Surrogate-model predictions

β-Si3N4, complex of Zr substituting for Si and interstitial Fe; surrogate HSE06 (remark: shallow levels aren't counted); transition level below conduction band (+1/0): 2.87 eV